A fitted model's guesses for materials that may not exist (not first-principles results):

Within ML-r2SCAN meta-GGA, Li3Nb(O2)4 in I-42m is found to have a clamped-ion dielectric permittivity ε(∞) of 3.30. SrAl2ZnGa2Te8 in P1 was studied in ML-HSE06 hybrid DFT, where its clamped-ion dielectric permittivity ε(∞) equals 7.41.